All results below come from a machine-learned surrogate that estimates what the named method would give; none is a calculation or measurement. Some random noise has been added.

Turning to the defect in diamond-cubic Ge (Fd-3m) made by adding the Cl_i defect to the SeV cluster, the ML-predicted HSE06 incremental binding energy (separate cluster and interstitial minus the combined complex, all neutral) amounts to 2.5 eV.
System: Si on O's site next to interstitial Ni in rhombohedral LaAlO3 (R-3c); functional: ML-predicted HSE06; association energy for neutral pair from neutral constituents (energy released on pairing): 3.7 eV.
Question: For TiN (110) (rock salt structure) coated with Ag (111), with 9.9 H atoms per square nanometre at the boundary (remark: this method has passed no lab check, and failed one on pairs that react), what is the separation energy per unit area (after relaxation, impurity kept on the side that minimizes the energy) in ML-predicted r2SCAN+rVV10? Answer: about 1.11 J/m2.
What does ML-predicted HSE06 give for the incremental interstitial binding energy of a monovacancy with two In substituted in its first shell in Si-I after capturing C at an interstitial site (remark: all defects neutral)? about 4.6 eV.
Within the ML-predicted r2SCAN approximation, the interface segregation energy (referenced to the dopant inside the semiconductor, negative if the best interface site attracts it) for Sc at an interstitial site at the boundary between SiGe (001) and a film of ReSi (remark: an idealized interface) takes the value -2.58 eV.
Based on ML-predicted HSE06, the pairing energy (energy released on pairing) for neutral pair from neutral constituents for interstitial Na next to interstitial S in diamond cubic Si (Fd-3m) is estimated at 1.03 eV.
Within the ML-predicted HSE06 approximation, the complex binding energy (positive means attraction) for neutral pair from neutral constituents for a substitutional B impurity neighboring a Fe interstitial in diamond-cubic germanium takes the value 1.28 eV.
The ML-predicted r2SCAN data give the segregation energy (dopant energy at the best interface site minus that inside the semiconductor) for the Ag_i defect at the junction of Nb3In and Si (111) (remark: an idealized interface) as -2.56 eV.
The sequential binding energy (energy with which the preformed neutral cluster holds one further neutral interstitial) obtained with ML-predicted HSE06 for a vacancy whose nearest neighbours include three Zn in germanium (Ge) with one Fe atom in an interstitial position attached is about 1.85 eV.
When the 1NN complex of an added Pt atom on top of the layer with the N-on-S substitution in single-layer MoS2 is treated with ML-predicted HSE06, the defect-pair binding energy (all species neutral, positive for attraction) is 2.45 eV.
In this work, the solute segregation energy (energy with the dopant at its preferred interface site less that with it in the semiconductor) for the N-on-Si substitution at the interface of ErZn12 on SiGe (110) (remark: an idealized interface) at the ML-predicted r2SCAN level is -1.9 eV.
If you need the pair binding energy for neutral pair from neutral constituents (positive if bound) for a vacancy of O next to interstitial Zr in cubic Y2O3 (Ia-3), ML-predicted HSE06 gives 1.6 eV.
Applied to As on Ge's site next to interstitial Au in zinc-blende SiGe (F-43m, an ordered alloy), ML-predicted HSE06 gives the pairing energy (energy cost of separating the pair) for neutral defects as about 0.44 eV.
Checked the ML-predicted r2SCAN+rVV10 interfacial work of separation (both surfaces relaxed, impurity retained by the one that binds it more strongly) for an interface holding S at 11.5 atoms per nm² between W (110) and TiSi-terminated Ti5Si3 (10-11) (Mn5Si3 structure) (remark: this method has passed no lab check, and failed one on pairs that react) and got 2.33 J/m2.
The predicted interface segregation energy (lowest-energy interface site minus semiconductor bulk site) for one Sn atom in place of a host Si atom in the interfacial region of ScGa2 (relaxed from COD 1523235)/Si (001) (remark: an idealized interface), using ML-predicted r2SCAN, is about -0.21 eV.
For an interface between Lu3Si5 and Ge (110) containing interstitial Fe (remark: an idealized interface), the ML-predicted r2SCAN segregation energy is -3.3 eV.
